{"compound": "amorphous La64Zr25Si11 oxynitride with 33% N", "method": "ML-r²SCAN with HSE06's shift", "remark": "a learned potential made the glass; this method failed a lab check", "estimated Tauc gap [eV]": 3.33}